| crystal | symmetry | system | method | remark | result |
|---|---|---|---|---|---|
| Ru3Cu4O10 | I4/mmm | - | ML-r2SCAN | - | spin polarisation at Fermi level -89 % |
| Ag3Mo3AsO12 | P-3 | - | ML-r2SCAN+U | - | elastic constant (C12) 66 GPa |
| BeSiAsP | Cc | C_P, under the most favorable growth conditions for the defect | ML-r2SCAN with HSE06 band edges | further charges may be stable | formation energy with Fermi level at valence band top (charge -1) 2.39 eV |
| aluminum monophosphide (AlP) | F-43m | Si_P | ML-r2SCAN, against HSE06's band edges | - | defect's deepest level, from the nearer band edge 0.89 eV |
| Os2O4Cl5 | P1 | - | ML-r2SCAN+rVV10 | - | predicted gap slope with log volume 0.40 eV |
| Bi5GaIn7Zr | P2_1 | - | ML-r2SCAN+rVV10 | - | cohesive energy 2.96 eV/atom |
| CoGe2NiN4 | I-4 | - | ML-r2SCAN | - | bulk over shear modulus 2.30 |
| Sb2Te2Se(0001) [R-3m]/InGaSb2(100) [P-4m2] [zincblende (110)] interface | - | - | ML-r2SCAN+rVV10 | - | shortest distance across 3.50 Å |
| InCaAgF6 | P-31c | temperature: 300 K | ML-r2SCAN | - | tunnelling percent of conductivity 30.6 |
| NaYbO2 | R-3m | - | ML-r2SCAN | - | universal anisotropy index 0.64 |
| PdLa3O7 | Cmcm | - | ML-r2SCAN | - | longitudinal sound speed 5.50 km/s |
| PrScO3(101) [Pnma]/RuSi(110) [P2_13] interface | - | - | ML-r2SCAN+rVV10 with HSE06 band edges | 4f levels left out | conduction offset (film less substrate) 2.20 eV |